ML-r2SCAN+rVV10 gives PbSnTe2 [P2_1/m, no. 11] a r2SCAN-BTE orientationally averaged lattice thermal conductivity at 300 K in the isotopically pure limit of 0.91 W/m·K.
ML-r2SCAN predicts that K2ZnZrSe4 [I-42m] (at 300 K) has a phonon thermal conductivity of the isotopically pure crystal of 1.08 W/m·K.
ML-r2SCAN gives Li4FeP2 [R-3, no. 148] (at 300 K) a phonon thermal conductivity of the isotopically pure crystal of 3.3 W/m·K.
ML-r2SCAN predicts that BiScO4 [P2/c, no. 13] (at 300 K) has a phonon thermal conductivity of the isotopically pure crystal of 11.3 W/m·K.